Values estimated by a neural network for materials that may not exist (not first-principles results):

According to ML-r2SCAN and r2SCAN+rVV10, Ba<sub>3</sub>InSe<sub>4</sub>Cl [P1, #1] has a refractive index of 2.2.
According to ML-HSE, RhF<sub>3</sub> (rhodium trifluoride) [P4/nmm, #129] has a refractive index of 1.8.
At the ML-r2SCAN and PBEsol+U level, CoGaAl<sub>4</sub>Se<sub>8</sub> [P1, #1] shows a refractive index of 2.7.
According to ML-r2SCAN and r2SCAN+rVV10, TlGaGeS<sub>4</sub> [P2<sub>1</sub>, #4] has a refractive index of 2.3.